Estimates, from a fitted model

For each compound: ML-estimated static dielectric constant; ML-estimated band gap [eV]; ML-estimated total thermal conductivity [W/(m K)]; ML-estimated bulk modulus B [gigapascals]; ML-estimated coefficient of thermal expansion [10⁻⁶ K⁻¹]
HBrO3: 6.9, 5.1, 1.47, 17.3, 46.3
RbMg2Ta3O10: 28.2, 4.1, 1.87, 103, 8.7
PbSn0.47Ti0.53O3: 791, 3.2, 2.36, 111, 9.2
Ba0.14Fe0.86O: 18.2, 1.1, 2.51, 121, 11.1
GdNbTm2O7: 25.8, 4.0, 0.97, 146, 8.8
Sc0.09Al0.91N: 10.9, 5.6, 12.1, 193, 4.5
Cs4Ag3Pd2I3Cl8: 8.4, 1.7, 0.386, 17.4, 32.0
Ni4Sb2O9: 9.8, 2.8, 10.0, 186, 9.4
CaPbSO6: 10.7, 3.3, 3.22, 81, 11.3
Y0.12Hf0.88O1.943: 23.7, 5.6, 2.73, 189, 7.6
Tb4TaAgO9: 20.9, 3.6, 1.25, 149, 8.3
Sr0.5TaO2.95N0.05: 47.7, 3.6, 2.15, 150, 6.9
RbFe(SeO3)2: 10.2, 2.6, 2.02, 36.1, 18.9
LiBe3I7: 5.5, 4.7, 1.07, 15.1, 30.6
CaScBiO4: 27.4, 3.3, 1.70, 90, 10.7
AgTa0.4Nb0.6O3: 390, 2.8, 1.80, 153, 8.8